ordered Al0.5Ga0.5    ML-estimated elastic stiffness c_44    21.9 GPa